# Values estimated by a neural network for real and hypothetical materials (not simulated directly)

We ran ML-r2SCAN on the Ca-Y-Mg-Ga compound CaYMgGa6 [Pmmm, orthorhombic] and found that its bulk modulus B0 is 62 GPa.